- PtNiAuGe$_2$ [#129]: ML-r2SCAN resistivity times mean free path along worst axis 21 ×10⁻¹⁶ Ω m²
- SrAs$_2$F$_{12}$ [#2]: ML-r2SCAN+rVV10 shifted to the HSE06 gap predicted onset above band gap 0.32 eV
- YAgPbS$_4$ [#74]: ML-r2SCAN hole polaron mass 1.0 m_e
- HfTa(PO$_4$)$_3$ [#161]: ML-r2SCAN largest shear thickness coupling k2 0 %
- (BH$_3$)(PH$_3$) [#4]: ML-r2SCAN+rVV10 cohesive energy 3.1 eV/atom
- V$_7$Cr$_2$Ag$_3$S$_{16}$ [#176]: ML-r2SCAN+rVV10 interband ε2 (3 eV) 8
- Ru7H6NiN4 [C2/c]: ML-r2SCAN+rVV10 density 8.8 g/cm³
- Ba9Y3Ga16Pt16 [P-31m]: ML-r2SCAN interband ε2 (3 eV) 9
- SrPd$_3$Zn$_2$ [#191]: ML-r2SCAN states at Fermi level with spin-orbit coupling 0.28 per eV per atom
- Y2AgLaP2 [P-6m2]: ML-r2SCAN interband ε2 (0.5 eV) 24
- YPd$_4$B [#191]: ML-r2SCAN elastic constant (C11) 249 GPa
- Sr$_{16}$Y$_3$NiAg$_4$ [#129]: ML-r2SCAN interband ε2 (0.75 eV) 41